{"formula": "Ga7Sn4Pd28Au", "sg": "C2/m", "xc": "ML-r2SCAN meta-GGA", "bulk modulus B_0 [GPa]": 163}
{"formula": "AlSnO(BO3)", "sg": "Pnma", "xc": "ML-HSE06 hybrid DFT", "predicted bandgap energy [eV]": 3.69}
{"formula": "PbO", "sg": "P4/nmm", "case": "Tl atom occupying a Pb lattice site", "xc": "ML-HSE06 hybrid DFT", "remark": "further charges may be stable", "(+/0) defect level above the top of the valence band [eV]": 0.21}
{"formula": "Li4YSiAs2P6", "sg": "P3m1", "xc": "ML-r²SCAN+rVV10", "predicted bandgap energy [eV]": 0.00}